Estimates from a network trained on simulations for known or invented materials (not simulated directly):

[ML-DFT (r2SCAN)] BaRuInSi2 [P4/mmm, No. 123]: shear modulus = 44.9 GPa
[ML-r2SCAN+rVV10] In18Si34P14S34 glass (remark: a learned potential made the glass): Young's modulus of elasticity = 46.5 GPa
[ML-DFT (r2SCAN)] Bi2(SO3)2(SO4) [C2/c, No. 15]: valence-band hole effective mass = 5.3 m_0
[ML-hybrid DFT (HSE06)] Mg2SiO4 [Pnma], N on O's site (remark: further charges may be stable): (0/-) charge transition level above the VBM = 2.79 eV
[ML-DFT (r2SCAN)] HAuSe2O7 [Ama2]: orientation-averaged linear expansion coefficient α(300 K) = 15.4 10⁻⁶/K
[ML-r2SCAN+U] MgNiSnO(PO4)2 [Pnma, No. 62] (remark: without LO-TO splitting): ω_max(Γ) = 1207 1/cm
[ML-r2SCAN+rVV10 with HSE06 band edges] P63/mcm Hf5Al3N(10-10) on R3m Ga3PO7(11-20) (remark: this method failed a lab check): barrier height Φ_Bn = 0.71 eV
[ML-r2SCAN with HSE06 band edges] Cr3Ge on O-terminated diamond(001) (remark: this method failed a lab check): barrier height Φ_Bn = 2.84 eV
[ML-DFT (r2SCAN)] Y in Pd at 450 K: Gibbs energy of GB segregation = -0.49 eV
[ML-DFT (r2SCAN)] Mg4Ni2Zn [P-31m]: formation enthalpy = -0.08 eV per atom
[ML-DFT (r2SCAN)] Mo3B [Cmcm, No. 63], (131) face: work function Φ = 4.21 eV
[ML-DFT (r2SCAN)] CdBiSe2Cl [Pnma, No. 62]: shear modulus = 15.5 GPa
[ML-DFT (r2SCAN)] Ni2Pd4Te [Pmma]: plasma frequency ω_p = 3.13 eV
[ML-r2SCAN+rVV10] Si0.95Ti0.05O1.714N0.19 glass (remark: a learned potential made the glass): density = 2.36 g/cc
[ML-DFT (r2SCAN)] Mg4SrSn [P4/mmm, No. 123]: K_0 = 35.3 GPa
[ML-DFT (r2SCAN)] Li3Y2GaN4 [P-3m1, No. 164]: m_e* = 0.49 m_0
[ML-DFT (r2SCAN)] Ge23RuO48 [C2, No. 5], neutral point defect V_Ge, under germanium-rich conditions: E_form = 4.81 eV
[ML-DFT (r2SCAN)] V3Zr2N4 [C2/m, No. 12], (101) face: work function Φ = 2.94 eV
[ML-hybrid DFT (HSE06)] FeInF5 [Immm], (011) surface, from the bulk band edges: E_vac − E_VBM = 6.83 eV
[ML-DFT (r2SCAN)] ScNi2Cu [P6_3/mmc, No. 194]: plasma frequency ω_p = 3.85 eV
[ML-hybrid DFT (HSE06)] HgCdTeSe [R3m, No. 160], point defect H_i (remark: further charges may be stable): (+/0) charge transition level above the VBM = 0.38 eV
[ML-r2SCAN+rVV10 with HSE06 band edges] interface between Pt(111) and CuAlO2(01−12) (delafossite type): barrier height Φ_Bn = 2.21 eV
[ML-DFT (r2SCAN)] Mg2CdZn2S5 [I-4m2]: high-frequency dielectric constant ε_∞ (r2SCAN) = 4.69
[an ML model of a dielectric-dependent hybrid+SOC] interface of KNbxSb1−xO3 (x = 0.5) with SrxPb1−xTiO3 (x = 0.5) on SrTiO3(001) (remark: this method failed a lab check): band offset VBM(KNb0.5Sb0.5O3) − VBM(Sr0.5Pb0.5TiO3) = -1.57 eV